Machine-learning estimates, not calculations

## YPt2(110) [Fd-3m]/CuAu3(110) [Pm-3m] interface
surrogate r2SCAN+rVV10 results
work of separation: 3.31 J/m^2

## Pm-3m ScRh3(111) on Fm-3m LaMg3(111)
surrogate r2SCAN+rVV10 results
work of separation: 3.43 J/m^2

## MgPd(100) [Pm-3m]/In2Si2O7(010) [C2/m] interface
surrogate r2SCAN+rVV10 results
remark: this method failed a lab check: work of separation
work of separation: 2.51 J/m^2

## NaInS2(10-14) [R-3m]/Sm2O2Se(01-11) [P-3m1] interface
surrogate r2SCAN+rVV10 results
work of separation: 0.71 J/m^2

## SrHg(100) [Pm-3m]/TiN(100) [Fm-3m] interface
surrogate r2SCAN+rVV10 results
work of separation: 1.04 J/m^2

## PtTe2(0001) [P-3m1]/LaMg2(111) [Fd-3m] interface
surrogate r2SCAN+rVV10 results
work of separation: 1.63 J/m^2

## SrGa2Te4(010) [Cccm]/Zr2N2S(0001) [P6_3/mmc] interface
surrogate r2SCAN+rVV10 results
work of separation: 0.44 J/m^2

## TiC(100) [Fm-3m]/LaSn3(100) [Pm-3m] interface
surrogate r2SCAN+rVV10 results
work of separation: 1.59 J/m^2

## LiO(0001) [P6_3/mmc]/CaAl4O7(100) [C2/c] interface
surrogate r2SCAN+rVV10 results
work of separation: 1.17 J/m^2

## P6322 Ni3N(0001) on Fm-3m Mg2Sn(111)
surrogate r2SCAN+rVV10 results
remark: this method failed a lab check: work of separation
work of separation: 2.72 J/m^2

## MgAg(110) [Pm-3m]/NbTe2(20-1) [C2/m] interface
surrogate r2SCAN+rVV10 results
work of separation: 1.05 J/m^2

## NiB(010) [Cmcm]/Zn(0001) [P6_3/mmc] interface
surrogate r2SCAN+rVV10 results
work of separation: 2.11 J/m^2

## CuTe(001) [Pmmn]/CuAl(11-2) [C2/m] interface
surrogate r2SCAN+rVV10 results
work of separation: 0.8 J/m^2

## Ba2ZnN2(101) [I4/mmm]/BN(0001) [P6_3/mmc] interface
surrogate r2SCAN+rVV10 results
work of separation: 0.31 J/m^2

## TiN(100) [Fm-3m]/HfIr3(110) [Pm-3m] interface
surrogate r2SCAN+rVV10 results
work of separation: 3.12 J/m^2

## LuMg(100) [Pm-3m]/Pd3S(001) [Cmcm] interface
surrogate r2SCAN+rVV10 results
work of separation: 4.74 J/m^2